PbTiO3 (I4/m); ML-r2SCAN meta-GGA; clamped-ion permittivity ε∞ computed with the r2SCAN functional: 5.30
IrMn2 intermetallic (Fm-3m), Mn_i migration, path: the easiest; ML-r²SCAN on a learned potential's paths; diffusion energy barrier: 0.73 eV
C21H15BrO (Cc); ML-HSE06 hybrid DFT; predicted band-gap energy: 3.31 eV
glassy Ga2O3-La2O3-TiO2 (molar ratio 49.5:37.4:13.1); ML-r²SCAN+rVV10 (remark: a learned potential made the glass); formation energy per atom: -2.85 eV/atom